## Mn3Cd on amorphous Al2O3
ML-r2SCAN meta-GGA results
remark: a learned potential made the glass; this method failed a lab check
WF_eff: 4.0 eV